Output of a DFT surrogate (not simulated directly)

Within ML-r2SCAN+rVV10, Ni(001) on LiTaO3(10−10) (lithium niobate structure) (remark: this method failed a lab check) is found to have a work of separation of 1.50 J/m².

Within an ML model of a learned potential, amorphous Ga₁₁Si₅₇Sb₉Se₂₃ (at.%) is found to have a density of 4.02 g/cm³.

TlZn₂AgB₂P₂S₈ (space group I-42m) (temperature: 300) was studied in ML-r2SCAN, where its mean lattice thermal conductivity with one isotope of each element at 300 K by the Boltzmann equation in r2SCAN equals 0.71 W/(m K).

The (041) face of YInPd₄ (space group Pbam) was studied in ML-r2SCAN, where its work function equals 4.20 eV.

Within ML-r2SCAN+rVV10, CdPt₄S₅ (space group I-4m2) is found to have a hole mass of 1.07 m_e.

HgCd₂SeS₂ (space group Cmc2₁) (at a temperature of 300 K) was studied in ML-r2SCAN+rVV10, where its isotopically pure lattice thermal conductivity equals 0.90 W/(m K).

Within ML-r2SCAN and r2SCAN+rVV10, Ag₃AlP₂ (space group Ibam) is found to have an electronic permittivity of 11.9.

Within ML-HSE06, SrLa₂Nb₂O₉ (space group Cmc2₁) is found to have an electronic permittivity of 4.43.

Within ML-r2SCAN+rVV10, Y₃HfO(OH)₁₁ (space group P1) is found to have an electron effective mass of 0.59 electron masses.

CsSn₄As₅ (space group I4/mmm) was studied in ML-r2SCAN+rVV10, where its shear modulus equals 20.7 GPa.

Within ML-r2SCAN, AuRh₅Ge (space group P4/mmm) is found to have a plasma frequency of 5.12 eV.

Within ML-r2SCAN+rVV10, P4/mbm Ta3B2(100) on P63/mmc Ru(0001) (remark: this method failed a lab check) is found to have a work of separation of 5.23 J/m².